crystal  symmetry  system  method  remark  result
Sr2ScIr4Ba3  R3m  -  ML-DFT (r2SCAN)  -  estimated band gap 0.0 eV
La0.5Bi0.5Al0.25Sc0.75O3/PbHf0.25Ti0.75O3 on SrTiO3(001)  -  -  an ML model of a dielectric-dependent hybrid + spin-orbit coupling  this method failed a lab check  electron barrier from the first layer into the second -1.1 eV
AgH7C5O2  P21/c  -  ML-r2SCAN+rVV10  -  shear modulus 8 GPa
AgAl<sub>11</sub>O<sub>17</sub>  Ama2  -  ML-DFT (r2SCAN)  -  estimated band gap 3.4 eV
HgCdTe₂ (100) [zincblende (110)] grown on RbLaS₂ (101̄4)  -  -  ML-r2SCAN+rVV10 with HSE06 band edges  -  valence offset (film less substrate) 1.3 eV
Zr2PtSi2  Immm  Pt and Zr on each other's sites, charge: 0  ML-DFT (r2SCAN)  -  energy to exchange two nearby atoms 3.4 eV
amorphous Se-Sb-S (12 at.% Sb and 10 at.% S, balance Se)  -  -  ML-r2SCAN with HSE06's shift  a learned potential made the glass; this method failed a lab check  estimated Tauc gap 1.4 eV
Fe(110)/C(110) (diamond type)  -  -  ML-r2SCAN+rVV10 with HSE06 band edges  -  electron barrier 4.0 eV
ZnCuTi<sub>4</sub>O<sub>10</sub>  P4/ncc  -  ML-DFT (r2SCAN)  without LO-TO splitting  highest zone-center phonon 840 cm⁻¹
YScO<sub>3</sub>/K<sub>x</sub>Na<sub>1−x</sub>TaO<sub>3</sub> (x = 0.5), (001) orientation, at the in-plane lattice constant of KNbO<sub>3</sub>  -  -  an ML model of a dielectric-dependent hybrid + spin-orbit coupling  this method failed a lab check  hole barrier from the first layer into the second 0.0 eV
amorphous Zr64Sr36  -  -  ML-DFT (r2SCAN)  a learned potential made the glass  density 4.5 g/cm³
C15H11NO2S6  P-1  interstitial C  ML-r2SCAN with HSE06 band edges  further charges may be stable  transition level above valence band (+1/0) 0.6 eV